Surrogate-model predictions for known or invented materials.

[ML-DFT-r2SCAN] Ni8Fe2Ru2O13 (space group C2/m): bandwidth of spin-wave excitations = 167 meV